Machine-learning estimates, not calculations

bixbyite Sc2O3, interstitial hydrogen beside chlorine on the oxygen site by ML-predicted HSE06 → binding energy of the neutral pair 3.56 eV